non-crystalline Si–Al–Ta–O (15.4 at.% Si, 12 at.% Al, 6.8 at.% Ta and 65.8 at.% O) / ML-r²SCAN+rVV10 (remark: a learned potential made the glass) / formation energy -3.0 eV/atom
non-crystalline Zn–W–In–O (19.7 at.% Zn, 13.6 at.% W, 2.5 at.% In and 64.2 at.% O) / ML-r²SCAN (remark: a learned potential made the glass) / static dielectric constant 12
Al4PdO7 (Pmn21), (110) surface, from the bulk band edges / ML-r²SCAN / ionization potential 6.7 eV
KTiNbO5 (I4/m) / ML-r²SCAN (remark: without LO-TO splitting) / highest zone-center phonon 930 cm-1
Mg2SeS (I-42d), N_S / ML-HSE (remark: further charges may be stable) / transition level above valence band (0/-1) 1.0 eV
(111) Ga3Zn surface (Pm-3m) / ML-r²SCAN+rVV10 / work function 4.2 eV
Pt4PdLa (R3m) / ML-r²SCAN / estimated band gap 0.0 eV
CrCuO4 (C2/m) / ML-r²SCAN+U / hole mass 5 m_e
Al3Sc(111) on TaN-ended TaN(0001) (ε-TaN structure) / ML-r²SCAN+rVV10 (remark: this method failed a lab check) / work of separation 2.7 J/m²
(100) Ti6SrO13 surface (P-1), from the bulk band edges / ML-r²SCAN / ionization potential 7.4 eV
MgNi31Nb16 (Fmm2) / ML-r²SCAN / estimated band gap 0.0 eV
orthorhombic CaCl2(010) deposited on tetragonal SrHCl(001) / ML-r²SCAN+rVV10 (remark: this method failed a lab check) / work of separation 0.4 J/m²
hexagonal YCu5(10-10) deposited on orthorhombic Sb2Se3(100) / ML-r²SCAN+rVV10 with HSE06 band edges (remark: this method failed a lab check) / electron barrier 0.4 eV
BeSiSbN (Cc), (010) surface, from the bulk band edges / ML-HSE / ionization potential 4.9 eV
Np2TlO6 (P42/mnm) / ML-r²SCAN / bulk modulus 99 GPa
WCa3O6 (R-3), H_i / ML-DD-RSH-CAM (remark: further charges may be stable) / transition level above valence band (0/-1) 5.7 eV
Sr2BaNa3As2P (Amm2), T = 300 K / ML-r²SCAN+rVV10 / isotopically pure lattice thermal conductivity 1.9 W/(m K)
Cu3Zn2Mg5Ca5F30 (C2) / ML-HSEsol / formation energy -3.3 eV/atom
(112) NdZnSb2 surface (P4/nmm) / ML-r²SCAN / work function 4.1 eV
a-Ti0.8Lu0.2O1.9–1L-WSe2 interface / ML-r²SCAN with hybrid band edges (remark: a learned potential made the glass; this method failed a lab check) / electron barrier 0.0 eV
(10-14) Bi3Ag4CaBa2O12 surface (R-3m) / ML-r²SCAN / surface energy 0.7 J/m2
orthorhombic CaTiO3(010) deposited on cubic BaS(100) / ML-r²SCAN+rVV10 (remark: this method failed a lab check) / work of separation 1.0 J/m²
(103) AgNiGa7Te2 surface (I-42m) / ML-RPBE / adsorption energy of N by RPBE 0.7 eV
(102) Pb3Nb surface (Pmmn) / ML-r²SCAN+rVV10 / work function 4.1 eV